Properties predicted by machine learning for possibly hypothetical materials (not calculations).

Task: estimate the ML-DFT (r2SCAN) result for Fr4SrMg2H10 [Cmce].
Answer: bulk elastic modulus 19.9 GPa

Q: What does ML-DD-RSH-CAM give for N vacancy in GeTaN3 [Pnma] (remark: further charges may be stable)?
A: The charge-state transition level (0/-1) referenced to the VBM is 2.40 eV.

Q: What does ML-DFT (r2SCAN) give for amorphous Si92Al8 oxynitride with 28% N (remark: a learned potential made the glass)?
A: The per-atom formation energy is -2.30 eV/atom.

Q: What does ML-r2SCAN+rVV10 give for the (010) facet of LaHfF7 [No. 4]?
A: The E_vac − E_VBM is 9.92 eV.

Q: What does ML-r2SCAN with HSE06 band edges give for ZrPt3 on top of CdTe (110) (remark: this method failed a lab check)?
A: The Schottky barrier Φn is 0.14 eV.

Task: estimate the ML-r2SCAN+rVV10 result for P21/m HfTe3(001) on P4/nmm NdSF(001) (remark: this method failed a lab check).
Answer: ideal work of separation 0.33 J m⁻²

Q: What does ML-HSE06+SOC give for the Cd0.375Hg0.625Te/Mg0.9375Zn0.0625Te heterojunction on a (001) CdTe substrate (remark: this method failed a lab check)?
A: The valence band step from Zn0.0625Mg0.9375Te to Hg0.625Cd0.375Te is 0.90 eV.

Q: What does ML-r2SCAN+rVV10 give for CdMg3Te4 [No. 215] (remark: without LO-TO splitting)?
A: The highest-frequency Γ mode without LO–TO splitting is 268 cm^-1.

Q: What does ML-PBEsol+SOC give for Al2Zn2GaAg [No. 141]?
A: The resistivity ρ at 300 K is 10.4 micro-ohm cm.

Task: estimate the ML-DFT (r2SCAN) result for the (110) facet of CoMnO4 [No. 109].
Answer: electron work function 6.95 eV

Task: estimate the ML-DFT (r2SCAN) result for a crystalline Ti3AlC4/a-HfO2 stack (remark: a learned potential made the glass; this method failed a lab check).
Answer: effective workfunction Φ_eff 3.52 eV

Q: What does ML-DFT (r2SCAN) give for a-Cu68Ga20Zr12 (remark: a learned potential made the glass; the modulus is about 15% above a fully relaxed glass's)?
A: The modulus of elasticity is 95 GPa.

Task: estimate the ML-hybrid DFT (HSE06) result for La substituting for Sr (La_Sr) in SrZr(PO4)2 [No. 2] (remark: further charges may be stable).
Answer: charge-state transition level (+1/0) referenced to the VBM 5.04 eV

Q: What does ML-r2SCAN+rVV10 with HSE06 band edges give for Co(0001) on Sn-ended SrSnO3(010) (orthorhombic perovskite structure)?
A: The Schottky barrier Φn is 0.91 eV.

Task: estimate the ML-hybrid DFT (HSE06) result for RbPa3O8 [No. 221] (remark: without LO-TO splitting).
Answer: highest-frequency Γ mode without LO–TO splitting 644 cm^-1

Task: estimate the ML-hybrid DFT (HSE06) result for TlNOCl4 [P1].
Answer: predicted band gap 3.01 eV

Task: estimate the ML-DFT (r2SCAN) result for the (100) facet of Mg3ZnGa2 [No. 65].
Answer: ΔE_ads(NH3) at the r²SCAN level -0.74 eV

Q: What does ML-r2SCAN+rVV10 with HSE06 band edges give for monolayer WSe2 supported on ZrSiS (remark: this method failed a lab check)?
A: The Schottky barrier Φn is 1.35 eV.

Task: estimate the ML-r2SCAN+rVV10 result for the (102) facet of MgCaTe4 [No. 125].
Answer: surface formation energy 0.50 J m⁻²

Q: What does ML-r2SCAN+rVV10 give for amorphous Si51B26P17Co6 oxide (remark: a learned potential made the glass)?
A: The energy of formation ΔEf is -2.70 eV/atom.

Q: What does ML-r2SCAN+rVV10 give for Ta5Al2C3 [No. 64]?
A: The formation energy per atom is -0.59 eV/atom.

Q: What does ML-r2SCAN+rVV10 give for monolayer WSi2N4 supported on Mo (111)?
A: The work of adhesion W_adh for rigid separation is 0.47 J m⁻².

Task: estimate the ML-HSE06+SOC result for the CdTe0.3125Se0.6875/Ga0.125In0.875P heterojunction on a (001) CdTe substrate (remark: this method failed a lab check).
Answer: conduction band step from CdSe0.6875Te0.3125 to In0.875Ga0.125P -0.21 eV

Q: What does ML-r2SCAN+rVV10 with HSE06 band edges give for Ta (110) bonded to MgWO4 (−111)?
A: The Schottky barrier Φn is 0.72 eV.